{"formula": "InAlSb (In content 6.25%)/In0.25Al0.625Ga0.125Sb heterojunction on a (001) In0.125Al0.875Sb substrate", "xc": "ML-HSE06+SOC", "remark": "this method failed a lab check", "hole barrier from the first layer into the second [eV]": -0.16}
{"formula": "Si0.3125Ge0.625Sn0.0625/SiGe (Ge content 25%) heterojunction on a (110) Ge substrate", "xc": "ML-HSE06+SOC", "remark": "this method failed a lab check", "hole barrier from the first layer into the second [eV]": 0.29}